Approximate values from a learned model for possibly hypothetical materials (not calculations):

With ML-r²SCAN+U, we obtain for Ba2V2Co2Si2O11 (C2) an energy separation to the next conduction band of the same spin of 0.09 eV.
Calculations on trigonal CoGe2La6Se14 (P3, trigonal) with ML-r²SCAN yield an energy separation to the next conduction band of the same spin of 0.36 eV.
With ML-r²SCAN, we obtain for triclinic As2Cu2O8Sr (P-1, triclinic) an energy separation to the next conduction band of the same spin of 0.03 eV.
With ML-r²SCAN+rVV10, we obtain for monoclinic Rb3ScSe6U2 (C2/m, monoclinic) an energy separation to the next conduction band of the same spin of 0.20 eV.